# Surrogate-model predictions for real and hypothetical materials (not calculations)

Calculations on the point defect $\mathrm{Sn_{In}}$ in ordered In$_{0.5}$Al$_{0.5}$N (space group Pna2$_1$, no. 33) with ML-r2SCAN with HSE06 band edges (remark: further charges may be stable) yield an E(+/0) - E$_{VBM}$ of 2.74 eV.
With ML-r2SCAN+rVV10 with HSE06 band edges, we obtain for the point defect $\mathrm{H_{S}}$ in tungsten sulfoselenide (space group P$\bar{3}$m1, no. 164) (remark: further charges may be stable) an E(+/0) - E$_{VBM}$ of 0.57 eV.
With ML-r2SCAN with HSE06 band edges, we obtain for the point defect $\mathrm{La_{Ra}}$ in RaAcGaO$_4$ (space group P2$_1$/c, no. 14) (remark: further charges may be stable) an E(+/0) - E$_{VBM}$ of 4.74 eV.
Calculations on the point defect $\mathrm{Cd_{Ag}}$ in Cd$_3$Ag$_4$P$_6$O$_{20}$ (space group Cmcm, no. 63) with ML-r2SCAN with HSE06 band edges (remark: further charges may be stable) yield an E(+/0) - E$_{VBM}$ of 3.15 eV.